Surrogate-model predictions

According to surrogate HSE06, a defect pair of an interstitial nitrogen atom and a potassium dopant on a scandium site in cubic scandium sesquioxide (remark: shallow levels aren't counted) has a double acceptor level (2-/-) below Ec of 2.42 eV.

According to estimated HSE06, a defect pair of a gallium dopant on a titanium site and a silver dopant on a titanium site in rutile titanium(IV) oxide in #136 (remark: shallow levels aren't counted) has a donor level (0/+) below Ec of 3.08 eV.

At the surrogate HSE06 level, a defect pair of an interstitial chromium atom and a carbon dopant on an oxygen site in beta-gallium sesquioxide (remark: shallow levels aren't counted) shows a transition level (4+/6+) below Ec of 2.67 eV.

According to ML-predicted HSE06, a defect pair of an interstitial nickel atom and an yttrium dopant on a gallium site in cubic gallium monoarsenide (remark: shallow levels aren't counted) has a double donor level (+/2+) below Ec of 1.31 eV.

At the surrogate HSE06 level, a defect pair of an interstitial vanadium atom and a sodium dopant on a gallium site in wurtzite gallium mononitride (remark: shallow levels aren't counted) shows a double donor level (+/2+) below Ec of 3 eV.

According to ML-predicted HSE06, a defect pair of substitutional sulfur and substitutional potassium in carbon in #227 (remark: shallow levels aren't counted) has a donor level (0/+) below Ec of 3.24 eV.

At the estimated HSE06 level, O on Sb's site next to Zn on Ga's site in zinc-blende GaSb in F-43m (remark: shallow levels aren't counted) shows a transition level (2-/0) below Ec of 0.06 eV.

According to ML-predicted HSE06, a defect pair of a scandium dopant on a silicon site and a fluorine dopant on a silicon site in 4H-carborundum in #186 (remark: shallow levels aren't counted) has a double donor level (+/2+) below Ec of 2.59 eV.

At the surrogate HSE06 level, a defect pair of a nitrogen dopant on an oxygen site and an arsenic dopant on a magnesium site in magnesium monoxide in #225 (remark: shallow levels aren't counted) shows a triple donor level (2+/3+) below Ec of 6.23 eV.

At the estimated HSE06 level, interstitial K next to interstitial Mn in BN in F-43m (remark: shallow levels aren't counted) shows a donor level (0/+) below Ec of 1.27 eV.

At the surrogate HSE06 level, a defect pair of an interstitial chromium atom and an interstitial carbon atom in rutile germanium(IV) oxide (remark: shallow levels aren't counted) shows a transition level (4+/6+) below Ec of 2.99 eV.

At the ML-HSE06 level, Zn on Al's site next to interstitial O in alpha-Al2O3 in R-3c (remark: shallow levels aren't counted) shows a transition level (3-/-) below Ec of 3.46 eV.